These calculated values have been blurred a little, so none is exact

Bi on Si's site next to Sb on Si's site in c-Si was studied in approximate HSE06, where its transition level below conduction band (+1/0) equals -0.32 eV.